Machine-learning estimates, not calculations

## beta-Ga2O3 [C2/m], boron–carbon complex (B_Ga–C_O)
surrogate HSE06 hybrid DFT results
pairing energy (positive means attraction) for B_Ga^0 + C_O^4+ -> (B_Ga-C_O)^4+: 1.54 eV

## alpha-quartz GeO2 [P3121], vacancy of Ge next to interstitial Co
estimated HSE06 hybrid DFT results
pairing energy (positive means attraction) for v_Ge^4- + Co_i^1+ -> (v_Ge-Co_i)^3-: 4.54 eV

## quartz (SiO2) [P3221], niobium–lithium complex (Nb_Si–Li_i)
ML-HSE06 hybrid DFT results
pairing energy (positive means attraction) for Nb_Si^1- + Li_i^1+ -> (Nb_Si-Li_i)^0: 1.79 eV

## GaN, carbon–copper complex (C_N–Cu_i)
ML-estimated HSE06 hybrid DFT results
pairing energy (positive means attraction) for C_N^0 + Cu_i^2+ -> (C_N-Cu_i)^2+: 0.81 eV

## 4H-SiC [P63mc], B on Si's site next to Mg on Si's site
ML-predicted HSE06 hybrid DFT results
pairing energy (positive means attraction) for neutral pair from neutral constituents: 0.89 eV

## ZnO, germanium–lithium complex (Ge_Zn–Li_Zn)
ML-predicted HSE06 hybrid DFT results
pairing energy (positive means attraction) for neutral pair from neutral constituents: 3.28 eV

## 2H-MoS2 [P63/mmc], C on S's site next to interstitial Na
estimated HSE06 hybrid DFT results
remark: shallow levels aren't counted
charge-state transition level (0/1-) under the CBM: 0.73 eV

## α-Al2O3 [R-3c], C on O's site next to interstitial Na
surrogate HSE06 hybrid DFT results
pairing energy (positive means attraction) for neutral pair from neutral constituents: 5.23 eV

## BN [F-43m], beryllium–tungsten complex (Be_B–W_B)
ML-estimated HSE06 hybrid DFT results
pairing energy (positive means attraction) for Be_B^1- + W_B^2+ -> (Be_B-W_B)^1+: 1.45 eV

## C [Fd-3m], substitutional vanadium atom next to nitrogen in an interstitial position
estimated HSE06 hybrid DFT results
pairing energy (positive means attraction) for vanadium_C^1+ + N_i^0 -> (vanadium_C-N_i)^1+: 1.84 eV

## bixbyite In2O3 [Ia-3], C on In's site next to W on In's site
ML-estimated HSE06 hybrid DFT results
pairing energy (positive means attraction) for C_In^1+ + W_In^3+ -> (C_In-W_In)^4+: 0.2 eV

## ZnTe [F-43m], In on Zn's site next to Mo on Zn's site
estimated HSE06 hybrid DFT results
pairing energy (positive means attraction) for In_Zn^1+ + Mo_Zn^1- -> (In_Zn-Mo_Zn)^0: 0.37 eV